Predictions of a model fitted to DFT for possibly hypothetical materials (not first-principles results):

We ran ML-r2SCAN+rVV10 on amorphous In71Sn21Zr8 oxide (remark: a learned potential made the glass) and found that its formation energy per atom (E_form) is -1.94 eV per atom.
We ran ML-r2SCAN+rVV10 on a-Y₂₉Ga₁₀Te₁₃Se₄₈ (at.%) (remark: a learned potential made the glass) and found that its formation energy per atom (E_form) is -1.29 eV per atom.
When a-Si₃₀O₅₆H₁₄ (at.%, 3.149 g/cc) is calculated with ML-r2SCAN+rVV10 (remark: a learned potential made the glass), the formation energy per atom (E_form) is -1.82 eV per atom.
When a-Al₀.₄₇Zr₀.₂₄Hf₀.₁₇Sn₀.₁₂O₁.₅₉N₀.₁₂ is calculated with ML-r2SCAN+rVV10 (remark: a learned potential made the glass), the formation energy per atom (E_form) is -3.09 eV per atom.
We ran ML-r2SCAN+rVV10 on a-Si₀.₇₆Al₀.₂₄O₀.₉₄N₀.₆₃ (remark: a learned potential made the glass) and found that its formation energy per atom (E_form) is -2.16 eV per atom.
When a-(Al₂O₃)₀.₄₁(Nb₂O₅)₀.₃₂(Bi₂O₃)₀.₂₇ is calculated with ML-r2SCAN+rVV10 (remark: a learned potential made the glass), the formation energy per atom (E_form) is -2.63 eV per atom.
When a-(SnO₂)₀.₄₇₆(ZnO)₀.₂₅₉(MgO)₀.₁₈₄(In₂O₃)₀.₀₈₁ is calculated with ML-r2SCAN+rVV10 (remark: a learned potential made the glass), the formation energy per atom (E_form) is -1.89 eV per atom.
When Fe₃₄Co₃₃P₃₃ amorphous alloy (at.%) is calculated with ML-r2SCAN (remark: a learned potential made the glass), the formation energy per atom (E_form) is -0.25 eV per atom.
When Fe₆₈Ni₁₁B₂₁ amorphous alloy (at.%) is calculated with ML-r2SCAN (remark: a learned potential made the glass), the formation energy per atom (E_form) is 0.01 eV per atom.
When amorphous Si79Al12Ni9 oxynitride with 65% N is calculated with ML-r2SCAN+rVV10 (remark: a learned potential made the glass), the formation energy per atom (E_form) is -1.64 eV per atom.
We ran ML-r2SCAN+rVV10 on amorphous Ga17Si13Mo70 (remark: a learned potential made the glass) and found that its formation energy per atom (E_form) is 0.04 eV per atom.
When amorphous Ni74Si14Ti12 oxide is calculated with ML-r2SCAN+rVV10 (remark: a learned potential made the glass), the formation energy per atom (E_form) is -2.08 eV per atom.
We ran ML-r2SCAN+rVV10 on amorphous Si89N11 at 2.383 g/cm³ (remark: a learned potential made the glass) and found that its formation energy per atom (E_form) is 0.08 eV per atom.
We ran ML-r2SCAN+rVV10 on a-(SiO₂)₀.₅₁₈(La₂O₃)₀.₁₇₆(ZrO₂)₀.₂₃₅(TiO₂)₀.₀₇₁ (remark: a learned potential made the glass) and found that its formation energy per atom (E_form) is -3.39 eV per atom.
We ran ML-r2SCAN+rVV10 on a-Ge₃₃Sb₃₇Se₃₀ (at.%) (remark: a learned potential made the glass) and found that its formation energy per atom (E_form) is 0.01 eV per atom.
When a-Ga₂O₃–La₂O₃ (60 mol% Ga₂O₃, 40 mol% La₂O₃) is calculated with ML-r2SCAN+rVV10 (remark: a learned potential made the glass), the formation energy per atom (E_form) is -2.74 eV per atom.